Estimated by a model fitted to DFT

ML-HSE06 run on ZB InP, Be interstitial next to P-site O finished: binding energy (positive if they attract) (O_P(+1) + Be_i(+2) → O_P–Be_i(+3)) = -0.35 eV
surrogate HSE06 run on zinc-blende SiGe (F-43m), B on Ge's site next to O on Ge's site, an ordered alloy finished: binding energy (positive if they attract) (B_Ge(-1) + O_Ge(+2) → B_Ge–O_Ge(+1)) = 0.55 eV